Machine-learning estimates for real and hypothetical materials (not first-principles results):

ML-r2SCAN+rVV10 run on Mo(110) on a Si2N2O(110) substrate (remark: this method failed a lab check) finished: reversible work per unit area to separate the interface into two free surfaces = 2.43 J m-2
ML-r2SCAN+rVV10 with HSE06 band edges run on YNi2(111)/Bi2O2Se(101) (remark: this method failed a lab check) finished: n-SBH = -0.70 eV
ML-r2SCAN+rVV10 run on BaI2(100) deposited on Ba3GeO(010) (remark: this method failed a lab check) finished: work per unit area to separate the interface into two free surfaces = 0.55 J m-2
ML-r2SCAN+rVV10 run on bilayer FeI2 (remark: this method failed a lab check) finished: energy per unit area required to separate the layers = 0.216 J m-2